Estimates from a network trained on simulations (not calculations)

cubic Nb6VRh (Pm-3) | ML-r2SCAN | plasma frequency 3.62 eV
hexagonal LaB2 (P6/mmm) | ML-r2SCAN (remark: without LO-TO splitting) | highest phonon wavenumber at q = 0 (without LO–TO splitting) 595 1/cm
orthorhombic CaGa4Al2 (Cmcm) | ML-r2SCAN | B_0 65 GPa
amorphous Ge27As24Te49 | ML-r2SCAN (remark: a learned potential made the glass) | static relative permittivity 22.1
monolayer ZrSe2 on Os(0001) | ML-r2SCAN+rVV10 | work of adhesion W_adh for rigid separation 1.47 J/m²
amorphous 89.5SiO2·5.3Al2O3·5.3TiO2 | ML-r2SCAN (remark: a learned potential made the glass) | estimated bandgap with tail states 3.70 eV
triclinic NiSbO(PO4) (P-1), (10-1) surface | ML-r2SCAN+rVV10 | surface energy γ 0.64 J/m²
Fe5Ge (P-3m1) | ML-r2SCAN (remark: without LO-TO splitting) | highest phonon wavenumber at q = 0 (without LO–TO splitting) 296 1/cm
Ag2HfTeO6 (R3), I on Te's site | an ML model of the study of a defect (r2SCAN, against HSE06's band edges, with one trapped carrier's self-interaction removed) (remark: further charges may be stable) | defect formation enthalpy at mid-gap E_F under the growth conditions most favourable to the defect 0.57 eV
TiSi electrode on a-HfSiO4 | ML-r2SCAN (remark: a learned potential made the glass) | work of adhesion W_ad for rigid separation 1.49 J/m²
PtRe electrode on a-HfO2 | ML-r2SCAN (remark: a learned potential made the glass) | work of adhesion W_ad for rigid separation 1.94 J/m²
Ge–a-Ta0.7Al0.3O2.2 interface | ML-r2SCAN with hybrid band edges (remark: a learned potential made the glass; this method failed a lab check) | E_c(Ta0.7Al0.3O2.2) - E_c(Ge) 1.91 eV